Surrogate-model predictions

- HfN(100)/ScPdSb(100) stack: ML-estimated r²SCAN+rVV10 (remark: this method failed a lab check: work of separation) interface separation energy 1.9 J/m2
- Mo₂N(001)/hexagonal MoS₂(0001) stack: ML-estimated r²SCAN+rVV10 (remark: this method failed a lab check: work of separation) interface separation energy 1.2 J/m2
- As(0001)/CaMoO₄(112) stack: ML-estimated r²SCAN+rVV10 (remark: this method failed a lab check: work of separation) interface separation energy 0.4 J/m2
- Cmcm BaPd(010) on Fm-3m GeTe(110): ML-estimated r²SCAN+rVV10 (remark: this method failed a lab check: work of separation) interface separation energy 1.1 J/m2
- Pm-3m LaZn(111) on P63/mmc Be(10-11): ML-estimated r²SCAN+rVV10 interface separation energy 2.3 J/m2
- P63mc InN(10-10) on P42/mnm NiF2(100): ML-estimated r²SCAN+rVV10 interface separation energy 1 J/m2
- Li(100)/Ba₃V₂O₈(0001) stack: ML-estimated r²SCAN+rVV10 (remark: this method failed a lab check: work of separation) interface separation energy 0.9 J/m2
- SrTl(110)/NbAu₂(11-20) stack: ML-estimated r²SCAN+rVV10 interface separation energy 2.4 J/m2